# Surrogate-model predictions for possibly hypothetical materials

ML-r2SCAN predicts that tetragonal Sm3V4Co8Ge5 (P4/mmm) has an interband ε2 (0.75 eV) of 32.8.
ML-r2SCAN predicts that orthorhombic Sc5Hf5Sn6 (Amm2) has an interband ε2 (0.75 eV) of 27.9.
ML-r2SCAN gives Ag2AuZn2 (C2/m) an interband ε2 (0.75 eV) of 41.2.
ML-r2SCAN gives NaTl (Fd-3m) an interband ε2 (0.75 eV) of 46.8.